Estimated by a model fitted to DFT

Formula, Theory, Remark, Result
Tl(0001) on Mo2N(100) (anti-anatase structure), ML-r2SCAN+rVV10, "this method has passed no lab check, and failed one on pairs that react", work of interfacial separation per unit area 1.63 J m⁻²
wurtz-stannite Cu₂HgSiS₄(110)/rhombohedral RbTmS₂(101̄1) interface, ML-r2SCAN+rVV10, -, interface separation energy 0.48 J m⁻²
rhombohedral Sb(011̄5)/loellingite FeAs₂(010) interface, ML-r2SCAN+rVV10, this method failed a lab check: work of separation, interface separation energy 0.8 J m⁻²
cubic SrTe(100)/cubic CsF(100) interface, ML-r2SCAN+rVV10, -, interface separation energy 0.45 J m⁻²
cubic Ni₃Ge(111)/fcc Cu(110) interface, ML-r2SCAN+rVV10, -, interface separation energy 3.17 J m⁻²
cubic PbSe(111)/tetragonal TlInTe₂(100) interface, ML-r2SCAN+rVV10, -, interface separation energy 0.32 J m⁻²
hexagonal Pt₂B(0001)/γ′-Cu₃Al(001) interface, ML-r2SCAN+rVV10, -, interface separation energy 3.79 J m⁻²
CsCl-type LiTl(110)/L10 NbIr(110) interface, ML-r2SCAN+rVV10, -, interface separation energy 2.41 J m⁻²
cubic Sr₃SnO(110)/cubic ZrB₁₂(100) interface, ML-r2SCAN+rVV10, -, interface separation energy 1.53 J m⁻²
orthorhombic Pt₃Ge₂(100)/hexagonal CdSe(112̄0) interface, ML-r2SCAN+rVV10, this method failed a lab check: work of separation, interface separation energy 1.58 J m⁻²
NaTl-type LiGa(111)/orthorhombic Ag₃Sn(100) interface, ML-r2SCAN+rVV10, -, interface separation energy 1.12 J m⁻²